ML-r2SCAN+rVV10 predicts that trigonal ordered Mg0.75Cd0.25Te in P-3c1 has a net magnetic moment μ of 0.000 μB/atom.
ML-r2SCAN+U and HSE06 predicts that monoclinic Ca2NiMoO6 in P21/c has a frequency of the most intense IR-active phonon of 467 cm^-1.
ML-r2SCAN+rVV10 predicts that Cs2Ba3Zn2Sb2S10 in C2/m (at 300 K) has a coherences' conductivity κ_C as a percentage of total lattice thermal conductivity of 27.1.
ML-r2SCAN with HSE06 band edges gives N vacancy in Ba2Ge5N8 in Pmn21 (in the growth that favours it most) (remark: further charges may be stable) a formation energy E_f of the defect with charge +2 for a Fermi level at the top of the valence band of -0.78 eV.
ML-r2SCAN meta-GGA predicts that Co5CuPt2 in Cmmm has an imaginary dielectric function ε_2 (interband only) at 5 eV of 5.56.
ML-r2SCAN+rVV10 predicts that hexagonal K3P in P63/mmc has a m_n* parallel to the (001) plane of 0.204 m₀.
ML-r2SCAN+rVV10 gives Pt(111) on La2O3(0001) (A-type sesquioxide type) (remark: this method failed a lab check) a metal–substrate work of adhesion W_a (not exceeding 2σ_metal) of 1.31 J/m2.
ML-r2SCAN meta-GGA predicts that triclinic AgAu2Sn2 in P-1 has a C_abs/V of a small sphere in water (400–700 nm) of 13.1 μm²/μm³.
ML-r2SCAN meta-GGA gives hexagonal Ni6IrCu in P-6m2 an elastic constant C11 of 359 GPa.
ML-r2SCAN meta-GGA predicts that triclinic Sr3Mo2S4O21 in P-1 has an ω_LO,max of 1260 cm^-1.
ML-r2SCAN with HSE06 band edges gives 3C-SiC(001) contacted by K (remark: this method failed a lab check) a Schottky barrier Φ_p of 1.53 eV.
ML-r2SCAN meta-GGA predicts that monoclinic Al4Ir3U2O21 in Pc has a J_s of 0.003 T.
ML-r2SCAN meta-GGA predicts that orthorhombic MoTa2O in Cmcm has an imaginary dielectric function ε_2 (interband only) at 1 eV of 34.5.
ML-r2SCAN meta-GGA predicts that tetragonal La5Mn2Ge in I4/mcm has a K of 36 GPa.
ML-r2SCAN meta-GGA predicts that Sc2NbNi4S6 in P4/nmm has an imaginary part of the dielectric constant at a wavelength of 633 nm of 13.8.
ML-r2SCAN+rVV10 predicts that I41/amd ZrSiO4(110) on Cmc21 Gd3GaO6(110) has an interface dipole of 1.87 eV.